These calculated values have been blurred a little, so none is exact.

Evaluating the E_rel (lowest found at r = 3.98 Å, q = -2, zero at the nearest pair) for Nb on Mo's site next to P on S's site in 2H-MoS2 (P63/mmc) with approximate DFT-r2SCAN gives about -0.4 eV.
With approximate DFT-HSE06, the E_bind (neutral defects, positive if bound) for N on O's site next to a vacancy of In in bixbyite In2O3 (Ia-3) is about 3.34 eV.
The predicted electron injection barrier shift for substitutional Sn on Si site 1 of plane 2, with 4 Si nearest neighbors, in sample 2 of an amorphous Pt₀.₅₀Si₀.₅₀ contact to Si, using approximate HSE06 with spin–orbit coupling, is 0.04 eV.
The table lists the approximate r²SCAN+rVV10 ideal work of separation (W_sep) for Cmcm HfSi2(001) on P63mc Ru7B3(10-10) as about 5.3 J m⁻².
Checked the approximate DFT-r2SCAN E(solute at interface) − E(solute in bulk Si₀.₅Ge₀.₅) for Al replacing Ge or Si at the interface between Si₀.₅Ge₀.₅ and the Si(110) substrate (0.6×10¹⁴ cm⁻²) (remark: the alloy is an ordered stand-in) and got 0.06 eV.
The predicted segregation energy per defect for a Rh Σ11(332) GB (configuration 2, 2× supercell) with interstitial S at site 1, using approximate r²SCAN (VASP, on a learned potential's structure, cutoff ev: 450, mesh ang: 32, semicore: True), is about -2.66 eV.
Evaluating the energy barrier for migration within the (0 0 1) plane for O migration by the interstitial mechanism in SiC (P63mc, 4H, charge 0) with approximate DFT-r2SCAN gives about 2.4 eV.
Based on approximate r²SCAN with HSE06 band edges, the p-type barrier height for Zr on ZnS(110) (remark: this method failed a lab check: a barrier's change between two contacts on one III–V crystal; this method failed a lab check: a barrier's change between two nitrides or other such compounds on Si or Ge) is estimated at about 2.74 eV.
Method: approximate r²SCAN (VASP, on a learned potential's structure, grain ang: 14, mesh ang: 32, relaxed ang: 10); property: segregation energy per defect; structure: the Ru (112̄1) grain boundary with S at interstitial site 1; value: about -0.51 eV.
We consider Sc on Ga's site next to interstitial N in wurtzite GaN (P63mc), for which the approximate DFT-HSE06 charge-state transition level (1+/0) referenced to the VBM is 1.81 eV.
